Estimated by a model fitted to DFT

ML-predicted HSE06 run on wurtzite ZnO in P63mc, Sb on Zn's site next to interstitial Li finished: complex binding energy (Sb_Zn³⁺ + Li_i⁺ ⇌ (Sb_Zn–Li_i)⁴⁺, positive if bound) = -1.44 eV